# Neural-network predictions for materials that may not exist

Compound	Space group	Functional	Longitudinal sound velocity v_L [km/s]
Ca4As3	I-43d	ML-r2SCAN+rVV10	4.81
triclinic Cl14H18Fe2Br4N2	P-1	ML-r2SCAN+rVV10	3.02
Zn3P	I-4	ML-r²SCAN	4.79
tetragonal LaBa3Si8	P-4m2	ML-r²SCAN	4.93
tetragonal AgNi18CuV4	P4/mmm	ML-r²SCAN	6.21
hexagonal Ga5Pb	P6/mmm	ML-r²SCAN	3.05
hexagonal Zr4C2SbSe	P-6m2	ML-r²SCAN	5.99
rhombohedral AgNiPt2Sc4	R-3m	ML-r²SCAN	4.55
tetragonal YTh2Sb2	P4/mbm	ML-r2SCAN+rVV10	3.92
trigonal CuBiTe	P3m1	ML-r2SCAN+rVV10	2.99
monoclinic Mo3AlN5	P2/c	ML-r²SCAN	8.68
Zr12In5CuSi5Rh	R-3	ML-r²SCAN	5.27
orthorhombic Ru4PdSn8Sc3	Pnma	ML-r²SCAN	4.64
tetragonal Ag2Mg5Ca	I41/amd	ML-r²SCAN	4.44
orthorhombic HgCaTe2	Pmc21	ML-r2SCAN+rVV10	2.62
tetragonal IrCuRh2Sc4	P4/m	ML-r²SCAN	5.13
tetragonal AuVSr2C	P4/mmm	ML-r²SCAN	4.21
monoclinic HgCoSrP	Pm	ML-r2SCAN+rVV10	3.40
monoclinic ZnIF6	P21/c	ML-r²SCAN	3.05
hexagonal Ti9Co2Se6	P-62m	ML-r²SCAN	5.46
triclinic RuCu8AlYCa3	P1	ML-r²SCAN	4.59
orthorhombic SnCoMn2	Imm2	ML-r²SCAN	4.47
hexagonal Al3Pd2IrMg3	P-62m	ML-r²SCAN	5.04
cubic InRhFeZr	F-43m	ML-r²SCAN	4.93